These calculated values have been blurred a little, so none is exact.

Here the migration energy for two-dimensional diffusion in the (0 0 1) plane for diffusion of aluminum-site magnesium via aluminum vacancies in corundum aluminum oxide (4- charge state) (remark: 1 of the search's elastic bands or relaxations gave no result, which could hide a lower path; The guest and the vacancy have formal charges of one sign, so they may repel, and be kept together only by the definition) is given by approximate HSE06 as 2.9 eV.
Within approximate r2SCAN, the three-dimensional migration energy for Hf(i) diffusion in zinc-blende cadmium telluride (4+ charge state) comes to about 2.10 eV.
For Pd(i) diffusion in orthorhombic yttrium fluoride (neutral charge state), the migration barrier height along [0 1 0] expected from approximate r2SCAN is 0.7 eV.
Based on approximate HSE06, the migration energy for two-dimensional diffusion in the (0 0 1) plane for Pd(i) diffusion in hexagonal lanthana (neutral charge state) is estimated at about 0.38 eV.
For a system consisting of He(i) diffusion in wurtzite beryllium oxide (neutral charge state), the approximate HSE06 migration barrier height along [0 0 1] is about 1.64 eV.
We report the approximate r2SCAN three-dimensional migration energy for B migration by the vacancy mechanism in CoSi2 (Fm-3m, fluorite-type, on Si's site, paired with a vacancy of Si) as 1.72 eV.
The approximate r2SCAN value of the three-dimensional migration energy for Au migration by the interstitial mechanism in ZnTe (F-43m, zinc-blende, charge +1) (remark: The lowest form's or the saddle's largest moves, in the smaller cell and then in HSE06, add up to over 0.8 Å, so HSE06's value is less sure) is about 0.34 eV.
